Ba2CoNbO6 (P63/mmc) | ML-r2SCAN+U | average linear thermal expansion coefficient at 300 K: 10 ppm/°C
monoclinic barium indium ruthenium oxide (Ba₂InRuO₆) (P2₁/c), (001) surface plane | ML-r2SCAN | surface energy: 1.1 J/m2
tetragonal Fe₃Ru₂PtRh₃ intermetallic (I4̄2m), (111) surface plane | ML-r2SCAN | r²SCAN ΔE_ads(C): 1.5 eV
Ga3Pt2Sn3 (Cmcm) | ML-r2SCAN | estimated bandgap energy: 0.0 eV